## cubic barium zirconate (110)/tetragonal tantalum dioxide (100) interface
ML-r2SCAN+rVV10 results
remark: this method failed a lab check
work of separation: 2.08 J/m²

## hexagonal Zr5Ge3(0001)/orthorhombic Fe3Al2Si4(010) interface
ML-r2SCAN+rVV10 results
remark: this method failed a lab check
work of separation: 3.59 J/m²

## P-4m2 AlInAs2(100) [zincblende (110)] on R-3m AgInO2(01-12)
ML-r2SCAN+rVV10 results
remark: this method failed a lab check
work of separation: 1.34 J/m²

## monoclinic cobalt monogermanide (001)/fluorite-type radium fluoride (110) interface
ML-r2SCAN+rVV10 results
remark: this method failed a lab check
work of separation: 0.75 J/m²

## hexagonal Sc5Si3(0001)/hexagonal vanadium diboride (10-11) interface
ML-r2SCAN+rVV10 results
remark: this method failed a lab check
work of separation: 2.86 J/m²

## hcp osmium(0001)/cuprite cuprous oxide (111) interface
ML-r2SCAN+rVV10 results
remark: this method failed a lab check
work of separation: 2.91 J/m²

## I41/amd TiO2(101) on P4/mmm Ca3BN3(110)
ML-r2SCAN+rVV10 results
remark: this method failed a lab check
work of separation: 1.32 J/m²

## tetragonal CuAu(001)/hexagonal barium nickelate (10-10) interface
ML-r2SCAN+rVV10 results
remark: this method failed a lab check
work of separation: 1.44 J/m²

## P4/mmm TiAlN2(001) [rock salt (100)] on R32 Ni3Se2(10-11)
ML-r2SCAN+rVV10 results
remark: this method failed a lab check
work of separation: 1.84 J/m²

## Fm-3m Pd(111) on Pnma NiSi(011)
ML-r2SCAN+rVV10 results
remark: this method failed a lab check
work of separation: 4.16 J/m²

## rhombohedral strontium nitride bromide (10-14)/cubic gallium antimonide (110) interface
ML-r2SCAN+rVV10 results
remark: this method failed a lab check
work of separation: 0.62 J/m²

## rock-salt terbium arsenide (100)/cubic strontium titanate (100) interface
ML-r2SCAN+rVV10 results
remark: this method failed a lab check
work of separation: 1.27 J/m²